Properties predicted by machine learning for possibly hypothetical materials (not first-principles results):

Compound  Symmetry  System  Method  Remark  Result
GaAs0.375P0.5Sb0.125/AlAs0.625Sb0.375 on In0.75Al0.25As(001)  -  -  ML-HSE06 + SOC  this method failed a lab check  VBM of GaAs0.375P0.5Sb0.125 relative to AlAs0.625Sb0.375 0.33 eV
LaGa3O3  P21/m  neutral O vacancy, O-rich chemical potentials  ML-r2SCAN meta-GGA  -  defect formation enthalpy ΔH_f 4.66 eV
amorphous Mg28Si25Bi26Hf21 oxide  -  -  ML-r²SCAN+rVV10  a learned potential made the glass  material density 6.24 g/cm^3
TaRu on amorphous ZrO2  -  -  ML-r2SCAN meta-GGA  a learned potential made the glass; this method failed a lab check  WF_eff 4.05 eV
tellurium disulfide (TeS2)  P2/c  -  ML-r2SCAN meta-GGA  without LO-TO splitting  ω_max(Γ) 408 cm-1
Si10H24C6Se3O  P-1  -  ML-r²SCAN+rVV10  -  formation energy -0.23 eV per atom
KPuO3  Pm-3m  -  ML-r²SCAN+U and HSE06  -  high-frequency relative permittivity 4.70
Nd3Si2S8Br  C2/c  absolute temperature 300 K  ML-r2SCAN meta-GGA  -  κ_L (isotopically pure) 0.93 W m⁻¹ K⁻¹
Hf (0001) [P63/mmc] on InN (10-10) [P63mc]  -  -  ML-r²SCAN+rVV10 with HSE06 band edges  this method failed a lab check  Schottky barrier Φ_n -0.75 eV
CaCo2Ge2  I4/mmm  -  ML-r2SCAN meta-GGA  -  direction-averaged coefficient of linear thermal expansion (CLTE) at 300 K 12.1 10⁻⁶/K
scandium digermanide (ScGe2)  P6222  (0001) surface  ML-r2SCAN meta-GGA  -  adsorption energy E_ads of O at the r2SCAN level -1.31 eV
Hf2SiGeS8  C2/m  -  ML-HSE06 hybrid DFT  -  predicted band-gap energy 1.59 eV
GaAsS4  C2/m  -  ML-r²SCANh  -  static relative permittivity 16.0
HfSnN2  R3m  -  ML-r²SCAN+rVV10  -  bulk modulus K 80 GPa
amorphous S0.57Te0.36Ge0.07  -  -  ML-r²SCAN+rVV10  a learned potential made the glass  elastic modulus 15.5 GPa
FeBiO2Te  I4mm  -  ML-r²SCAN+rVV10  -  predicted band-gap energy 0.03 eV
BeS (110) [F-43m] grown on ZnGa2O4 (100) [Fd-3m], fit 3  -  -  ML-r²SCAN+rVV10 with HSE06 band edges  -  VBM of BeS relative to ZnGa2O4 2.16 eV
LaSi on a GaP (110) substrate  -  -  ML-r2SCAN meta-GGA  -  interface energy per unit area -0.52 J m⁻²
junction between SrTiO3 and SrTi0.75Sn0.25O3 (substrate: NdScO3(001))  -  -  an ML model of a dielectric-dependent hybrid + SOC  this method failed a lab check  CBM of SrSn0.25Ti0.75O3 relative to SrTiO3 0.04 eV
BaLa9Sb17Te40  P2/m  -  ML-HSE06 hybrid DFT  -  predicted band-gap energy 0.79 eV
BaY4MgO8  Pnma  -  ML-r2SCAN meta-GGA  -  static relative permittivity 19.6
NaZnO  I4/mmm  absolute temperature 300 K  ML-r2SCAN meta-GGA  -  κ_L (isotopically pure) 4.5 W m⁻¹ K⁻¹
ZnGa3ON3  P1  Ni replacing Ga  an ML model of the study of a defect (r²SCAN, against HSE06's band edges)  further charges may be stable  defect formation energy at mid-gap under the most favorable growth conditions 3.48 eV
RbLi2TiF9  P-1  (111) surface, from the bulk band edges  ML-HSE06 hybrid DFT  -  ionization energy 10.29 eV
Tl2PbCl5  P21  -  ML-HSE06 hybrid DFT  -  predicted band-gap energy 2.73 eV
junction between LaLuO3 and Sr0.5Pb0.5Zr0.5Ge0.5O3 (substrate: La0.5Bi0.5In0.5Lu0.5O3(001))  -  -  an ML model of a dielectric-dependent hybrid + SOC  this method failed a lab check  CBM of Sr0.5Pb0.5Zr0.5Ge0.5O3 relative to LaLuO3 -2.12 eV
Tl(0001) on Sr-ended SrHfO3(101) (orthorhombic perovskite structure)  -  -  ML-r²SCAN+rVV10  this method failed a lab check  ideal work of separation (W_sep) 0.60 J m⁻²
Cs2Sc2Ti3O10  C2/c  -  ML-r²SCAN+U  -  m_h* 5.2 m_e
amorphous La67Si26Y7 oxynitride with 8% N  -  -  ML-r2SCAN meta-GGA  a learned potential made the glass  formation energy -3.32 eV per atom
ScTaO4  Pmc21  (100) surface  ML-r2SCAN meta-GGA  -  ionization energy 7.21 eV
lanthanum diarsenide (LaAs2)  P21/c  H at an interstitial site, under the most favorable growth conditions for the defect  ML-r²SCAN+rVV10 with HSE06 band edges  further charges may be stable  formation energy (E_F = E_g/2) 1.35 eV
Zr3Ta8Ti2Mn12Zn5  F-43m  -  ML-r2SCAN meta-GGA  -  shear modulus G 82 GPa